## Tl₃CePu₂S₆ (P-1), evaluated at temperature T = 300 K
ML-r2SCAN+rVV10 results
κ_L (isotopically pure): 0.97 W/(m·K)

## Ba₃Sr₂CaS₆ (P4/nbm), evaluated at temperature T = 300 K
ML-r2SCAN+rVV10 results
κ_L (isotopically pure): 4.5 W/(m·K)

## AuAsF₆ (P31m)
ML-r2SCAN+rVV10 results
r2SCAN-BTE orientationally averaged lattice thermal conductivity at 300 K in the isotopically pure limit: 0.89 W/(m·K)

## silver antimony sulfide (I-42d)
ML-r2SCAN+rVV10 results
r2SCAN-BTE orientationally averaged lattice thermal conductivity at 300 K in the isotopically pure limit: 0.50 W/(m·K)